Output of a DFT surrogate (not calculations):

Crystal & Theory & Areal energy density of the interface [J m-2] \\
\hline
Y$_{2}$In on top of Si(110) & ML-DFT (r2SCAN) & -0.32 \\
MoIr$_{3}$ on top of SiGe(110) & ML-DFT (r2SCAN) & 0.48 \\
TiAl on top of AlGaSb$_{2}$(001) & ML-DFT (r2SCAN) & 0.80 \\
GdSi on top of CdS(10-10) & ML-DFT (r2SCAN) & -1.18 \\
Ir$_{2}$P on top of BeTe(001) & ML-DFT (r2SCAN) & 0.97 \\
TiSb on top of GaP(110) & ML-DFT (r2SCAN) & 0.57 \\
W on top of diamond(001) & ML-DFT (r2SCAN) & 4.42 \\
ScIr$_{2}$ on top of Si(001), with Sb segregation & ML-DFT (r2SCAN) & -0.15 \\